LaScV2Te4Se4 [P1, No. 1]; ML-r²SCAN; ion-clamped dielectric constant (r²SCAN) 13
IrZnIn [Pnma, No. 62]; ML-GGA-PBEsol; room-temperature resistivity 17 μΩ cm